{"formula": "In(101)/monolayer MoSSe (S side down) junction", "xc": "ML-r2SCAN+rVV10 with HSE06 band edges", "remark": "this method failed a lab check", "n-SBH [eV]": 0.18}
{"formula": "melt-quenched amorphous YBaSe (atomic ratio Y:Ba:Se = 15:14:71)", "xc": "ML-r2SCAN+rVV10", "remark": "a learned potential made the glass", "density (d) [g cm⁻³]": 4.95}
{"formula": "Nb₂Te₆I in bilayer form", "xc": "ML-r2SCAN+rVV10", "remark": "this method failed a lab check", "separation work [J m-2]": 0.309}
{"formula": "monoclinic As₂Te₃(001) covered by orthorhombic LaRh(010)", "xc": "ML-r2SCAN+rVV10 with HSE06 band edges", "remark": "this method failed a lab check", "n-SBH [eV]": 0.17}